Estimates, from a fitted model

For each compound: ML-estimated thermal conductivity [W/(m K)]; ML-estimated enthalpy of formation [eV/atom]; ML-estimated highest phonon frequency [THz]; ML-estimated Debye temperature θ_D [kelvins]; ML-estimated volume per atom [Å³]
Ca0.58Sr0.42F2 | 4.19, -4.2, 10.6, 433, 14.65
Ta5Pt3C0.18N0.12 | 7.1, -0.50, 12.1, 279, 16.22
AlSiS3 | 3.79, -1.0, 18.6, 325, 19.77
NaTlTe2 | 0.70, -0.52, 5.27, 126, 32.1
Cs3AsSe3 | 0.52, -1.1, 7.59, 120, 39.4
KY(TeO4)2 | 2.89, -1.9, 24.3, 357, 14.00
(NH4)2SnOF4 | 1.39, -1.2, 84.4, 345, 8.60
SrFPbBiSe3 | 0.67, -1.4, 6.74, 184, 26.2